Task: estimate the ML-r2SCAN+rVV10 result for Mn in dilute solid solution in antimony (Sb) (R3̄m).
Answer: E_sol relative to the pure solute element 0.63 eV

Q: What does ML-DFT-r2SCAN give for Sr2GeSnO6 (Fm-3m)?
A: The electron effective mass m* is 0.219 m_e.

Q: What does ML-DFT-r2SCAN give for the (303̄1) surface plane of In₃PdMg₃Ge₂ (P6̄2m)?
A: The surface energy σ is 0.73 J/m².

Q: What does an ML model of a dielectric-dependent hybrid+SOC give for the La₀.₅Bi₀.₅ScO₃/strontium stannate heterojunction on KTaO₃(001) (remark: this method failed a lab check)?
A: The conduction band offset ΔE_c (positive if lower in La₀.₅Bi₀.₅ScO₃) is -0.87 eV.

Task: estimate the ML-DFT-HSE06 result for TiSi₃SnGe₃N₈ (I4̄2d).
Answer: estimated band gap 2.01 eV

Task: estimate the ML-DFT-HSE06 result for IrPtKH₆ (F4̄3m).
Answer: estimated band gap 2.74 eV

Task: estimate the ML-DFT-r2SCAN result for the (100) surface plane of Ag₂Se₂O₇ (P1̄).
Answer: VBM depth below vacuum 6.99 eV

Task: estimate the ML-r2SCAN+rVV10 result for SnMnAs₂ (P4̄m2) (for T = 300 K).
Answer: κ_L (isotopically pure) 14.0 W/(m K)

Task: estimate the ML model of a dielectric-dependent hybrid+SOC result for the calcium zirconate/BaZr₀.₅Ti₀.₅O₃ heterojunction on SrZr₀.₂₅Ti₀.₇₅O₃(001) (remark: this method failed a lab check).
Answer: valence band offset ΔE_v (positive if lower in BaZr₀.₅Ti₀.₅O₃) -0.33 eV

Task: estimate the ML model of a dielectric-dependent hybrid+SOC result for the Ba₀.₅Sr₀.₅Hf₀.₂₅Ge₀.₇₅O₃/PbZr₀.₅Ge₀.₅O₃ heterojunction on SrTiO₃(001) (remark: this method failed a lab check).
Answer: valence band offset ΔE_v (positive if lower in PbZr₀.₅Ge₀.₅O₃) -0.97 eV

Q: What does ML-DFT-r2SCAN give for the a-ZrO₂/Os₃Hf interface, interfacial oxygen 2 nm⁻² (remark: a learned potential made the glass)?
A: The work of adhesion W_ad for rigid separation is 3.77 J/m².

Q: What does ML-r2SCAN+rVV10 with HSE06 band edges give for gold(100)/1L hafnium disulfide (remark: this method failed a lab check)?
A: The Schottky barrier height for electrons is 0.33 eV.